Surrogate-model predictions

Compound, Method, Remark, Work of separation per unit area [J m⁻²]
Mo2C(010)/AlF3(01-12) junction, estimated r2SCAN+rVV10, this method failed a lab check: work of separation, 1.27
P63/mmc Tm(0001) on P63/mmc Mo2GaC(10-12), estimated r2SCAN+rVV10, -, 3.79
YbPd(111)/BaNiF6(11-20) junction, estimated r2SCAN+rVV10, this method failed a lab check: work of separation, 4.72
TaB(010)/GeF2(011) junction, estimated r2SCAN+rVV10, this method failed a lab check: work of separation, 3.31
I4/mmm TaNi2(001) on Cmcm ZrSi(111), estimated r2SCAN+rVV10, -, 3.96
Mo2N(101)/Ti2GaC(0001) junction, estimated r2SCAN+rVV10, -, 4.43
TiRe(110)/RbLaS2(10-11) junction, estimated r2SCAN+rVV10, this method failed a lab check: work of separation, 1.64
PaAs2(001)/ZnGa2Te4(001) junction, estimated r2SCAN+rVV10, this method failed a lab check: work of separation, 0.74